Estimated by a model fitted to DFT

When P63/mmc Ti(10-11) on Cmcm TiSi2(021) is calculated with surrogate r2SCAN+rVV10, the work of separation is 4.11 J/m².

We ran surrogate r2SCAN+rVV10 on NbSi2(10-10)/hexagonal C(0001) and found that its work of separation is 0.76 J/m².

We ran surrogate r2SCAN+rVV10 on RuAl(110)/Bi2Ir2O7(110) and found that its work of separation is 3.24 J/m².

We ran surrogate r2SCAN+rVV10 on CuAl(10-1)/ThOSe(001) (remark: this method failed a lab check: work of separation) and found that its work of separation is 0.74 J/m².

We ran surrogate r2SCAN+rVV10 on Ti4O5(001)/AgAlTe2(101) (remark: this method failed a lab check: work of separation) and found that its work of separation is 0.87 J/m².

We ran surrogate r2SCAN+rVV10 on TmAu(110)/Si2N2O(100) (remark: this method failed a lab check: work of separation) and found that its work of separation is 3.15 J/m².

When TiC(100)/Cs2S(001) is calculated with surrogate r2SCAN+rVV10 (remark: this method failed a lab check: work of separation), the work of separation is 0.42 J/m².

When Fm-3m Yb(100) on Pnma NiSi(111) is calculated with surrogate r2SCAN+rVV10, the work of separation is 2.87 J/m².